formula & symmetry & functional & result \\
\hline
Li$_6$RuSn intermetallic & Pm$\bar{3}$ & ML-r2SCAN & plasma frequency 3.37 eV \\
Mn$_2$Rh$_9$S (manganese rhodium sulfide) & P4/mmm & ML-r2SCAN & plasma frequency 3.91 eV \\
SiIr$_3$Ga$_2$ & P$\bar{3}$m1 & ML-r2SCAN & plasma frequency 5.26 eV \\
Zr3B2N2 & P63/mmc & ML-r2SCAN & plasma frequency 3.64 eV \\
Ca$_4$AlSb$_4$ (calcium aluminum antimonide) & P4$_2$/nmc & ML-r2SCAN+rVV10 & plasma frequency 1.99 eV \\
Ti$_4$CaSb$_4$ (titanium calcium antimonide) & C2/m & ML-r2SCAN & plasma frequency 1.66 eV \\
La7Sb & Fm-3m & ML-r2SCAN & plasma frequency 3.41 eV \\
Ta$_3$Au$_4$ intermetallic & I4/mmm & ML-r2SCAN & plasma frequency 4.38 eV \\
La$_2$Ni$_4$AgSi$_3$ (lanthanum nickel silver silicide) & P$\bar{4}$m2 & ML-r2SCAN & plasma frequency 3.87 eV \\
Ti$_8$C$_4$N$_3$ & C2/m & ML-r2SCAN & plasma frequency 3.48 eV \\
TaMnAl & Imma & ML-r2SCAN, from the Fermi surface & mean plasma frequency 2.06 eV \\
CaSe$_3$Ga & I4mm & ML-r2SCAN & plasma frequency 4.56 eV \\
Cu$_4$Re intermetallic & Imma & ML-r2SCAN & plasma frequency 4.83 eV \\
LaRh$_2$SnSb (lanthanum rhodium tin antimonide) & P4/nmm & ML-r2SCAN & plasma frequency 3.73 eV \\
CaPt$_5$Rh$_2$ intermetallic & Immm & ML-r2SCAN & plasma frequency 4.57 eV \\
ScCu$_8$Si$_2$Mo$_2$P$_2$Pt$_9$ & P$\bar{4}$2m & ML-r2SCAN & plasma frequency 2.86 eV \\
Ca3TbGa2Co2Ni5 & Cmmm & ML-r2SCAN & plasma frequency 2.53 eV \\
Ag$_4$MnS$_4$ (silver manganese sulfide) & Amm2 & ML-r2SCAN & plasma frequency 1.48 eV \\
La2Ag2Ga3 & C2/m & ML-r2SCAN & plasma frequency 3.50 eV \\
Mn$_4$AgInC$_2$ (manganese silver indium carbide) & P$\bar{6}$m2 & ML-r2SCAN & plasma frequency 2.42 eV \\
La$_4$In$_5$Ni intermetallic & P$\bar{6}$m2 & ML-r2SCAN & plasma frequency 2.35 eV \\
Zr$_2$Mn$_3$Sn intermetallic & P6$_3$/mmc & ML-r2SCAN & plasma frequency 1.79 eV \\
NbCo$_2$Pt intermetallic & I4/mmm & ML-r2SCAN & plasma frequency 3.77 eV \\
TmMnRu$_5$W$_2$ intermetallic & Imm2 & ML-r2SCAN & plasma frequency 2.76 eV \\
La$_4$AgZn$_2$ intermetallic & Cm & ML-r2SCAN & plasma frequency 2.00 eV \\
Cu$_4$In intermetallic & Imma & ML-r2SCAN & plasma frequency 7.51 eV \\
Ba$_2$Pd$_4$La$_3$As (barium palladium lanthanum arsenide) & P$\bar{4}$m2 & ML-r2SCAN & plasma frequency 2.23 eV \\
Mg$_{19}$In$_{15}$Ag$_{11}$ intermetallic & I4/mmm & ML-r2SCAN & plasma frequency 5.44 eV \\
Ca$_4$La$_2$Cd$_3$Ge$_3$ (calcium lanthanum cadmium germanide) & P3m1 & ML-r2SCAN & plasma frequency 1.56 eV \\
ordered Na$_{0.5}$Li$_{0.5}$In$_3$Bi$_2$ & P$\bar{3}$m1 & ML-r2SCAN+rVV10 & plasma frequency 3.17 eV \\
SrInSi (strontium indium silicide) & P6$_3$/mmc & ML-r2SCAN & plasma frequency 3.01 eV \\
Y$_3$Se$_4$ (yttrium selenide) & P$\bar{4}$3m & ML-r2SCAN & plasma frequency 2.47 eV \\